Surrogate-model predictions for possibly hypothetical materials.

crystal  space group  functional  inverse volume compressibility [GPa]
RhSbO4  Pnc2  ML-r2SCAN meta-GGA  215
LaMg  P4/mmm  ML-r2SCAN meta-GGA  34
Ho4CoMg12  Im-3m, No. 229  ML-r2SCAN meta-GGA  46
RaClF  Pm  ML-r2SCAN+rVV10  42